Approximate values from a learned model for known or invented materials (not simulated directly).

TiRhP in P-62m by ML-DFT-r2SCAN -> B0 219 GPa
AlZn₆CrGa₆Ag₂ in P4/mmm, #123 by ML-DFT-r2SCAN -> B0 84 GPa
C₂H₃KN₈Al₂ in P1̄, #2 by ML-r²SCAN+rVV10 -> B0 34.7 GPa
ordered TiTe₀.₂₅Se₁.₇₅ in P3m1, #156 by ML-DFT-r2SCAN -> B0 25.8 GPa
Al10Fe9Cu2PdAu6 in Fm-3m by ML-DFT-r2SCAN -> B0 143 GPa
Ca-Os-Ir-Ga compound Ca₂OsIrGa₄ in Amm2, #38 by ML-DFT-r2SCAN -> B0 77 GPa
Y-Pd-Co compound Y₄Pd₃Co in Pmm2, #25 by ML-DFT-r2SCAN -> B0 83 GPa
Sn2GePt6O18 in Cm by ML-DFT-r2SCAN -> B0 95 GPa